Estimates, from a fitted model

For each compound: ML-estimated thermal conductivity [W m⁻¹ K⁻¹]; ML-estimated Debye temperature [K]
Na2Y4Mo5O22: 2.73 385
Y2Zr3VSb2P: 6.3 289
RbNdSiS4: 1.00 226
Hf3Pd3Sb4: 2.33 256
CsRb2Br3: 1.06 133
Sb1.9As0.1Se3: 0.78 175
ordered Si0.875Sn0.125: 21.1 487
Ce0.75Gd0.25Te: 4.97 179
NdAsS4: 1.62 255
Mn2Fe1.34Co0.66P2: 4.01 479
Y2Mn3S2: 2.77 351
Zr1.12Ir0.49Ni0.49Sb0.9: 4.89 322
Cr2FeHf2O11Tb2: 2.45 465
Rb5Hg2InSe6: 0.410 136
Mn4Si6Ir7: 8.6 345
vanadium(V) bromide: 0.90 122
NiS1.5O0.5 (Pa-3): 4.64 414
BaLiBP2: 2.63 309
Ga4(Ge2S6)3 (C2): 2.90 257
Hg0.94Ag0.06O: 1.78 147
TaH8N2OF5: 1.35 307
KAsS2: 1.51 188
K2TlGa3F12: 1.51 314
SmBiO3: 1.33 280
SrLi2Ni3B2O8: 3.60 535
Sb1.42Cr0.58Te3: 0.92 168
BaTe5: 1.52 145
Cd3SbS11: 0.85 213
BaNi1.8Co0.2P2: 14.9 327
ZnSnP1.02As0.98: 3.91 313
Pb0.95Ge0.05 (Fd-3m): 12.5 104
LaSb0.9Bi0.1Te: 8.1 224